{"formula": "amorphous tantalum aluminum yttrium titanium oxide (Al/(Ta+Al+Y+Ti) = 0.27, Y/(Ta+Al+Y+Ti) = 0.2, Ti/(Ta+Al+Y+Ti) = 0.05)", "xc": "ML-r2SCAN+rVV10", "remark": "a learned potential made the glass", "Young modulus [GPa]": 109}
{"formula": "amorphous Si14As13Sb10Te46S17", "xc": "ML-HSE06 hybrid DFT", "remark": "a learned potential made the glass", "estimated Eg (without band tails) [eV]": 1.7}
{"formula": "Ba2Ti5O9", "sg": "P1, triclinic", "xc": "ML-r2SCAN+U", "ΔHf [eV per atom]": -3.1}
{"formula": "K3HfCu3S5", "sg": "C2/m", "xc": "ML-r2SCAN+D4", "ΔHf [eV per atom]": -1.2}